hafnium scandium chromium sulfide (Hf2ScCr3S8) (space group P-6) by ML-DFT (PBEsol) -> shear modulus 49 GPa
amorphous Si80Al20 oxide by ML-HSE06 hybrid DFT (remark: a learned potential made the glass) -> predicted electronic band gap taking tail states into account 6.1 eV
sodium magnesium nickel fluoride (Na2Mg2NiF6) (space group Pnma), (010) slab, from the bulk band edges by ML-HSE06 hybrid DFT -> valence band maximum below the vacuum level 5.0 eV
BaSiO3(001)/SnF3(100) interface by ML-r²SCAN+rVV10 with HSE06 band edges -> valence-band edge of BaSiO3 above that of SnF3 -0.5 eV